formula & space group & system & theory & result \\
\hline
CaMgSe2 & Pnma & - & ML-r2SCAN+rVV10 shifted to the HSE06 gap & index of refraction at 589 nm 2.41 \\
F5 Si1 Tl1 & #44 & - & ML-DFT (r2SCAN) & effective electron mass in the c direction 0.88 mₑ \\
Cu3TeO3Cl & R3m & - & ML-DFT (r2SCAN) & sum of infrared (IR) band intensities 2635 km/mol \\
As2 Cu1 Mn1 O7 & #5 & - & ML-r2SCAN+U and HSE06 & refraction index 1.91 \\
Fe1 Ir7 Pd2 Ti1 & #225 & - & ML-DFT (r2SCAN) & E_coh 6.44 eV atom⁻¹ \\
Hg3 I1 S3 Te1 & #160 & - & ML-DFT (r2SCAN) & elastic constant C12 25 GPa \\
Ba2 Ce1 Nb1 Te6 & #12 & - & ML-r2SCAN+U & ΔE to next CB (same spin) 0.07 eV \\
As1 Mn2 & #60 & neutral missing As atom, As-rich & ML-DFT (r2SCAN) & unrelaxed defect formation energy 2.73 eV \\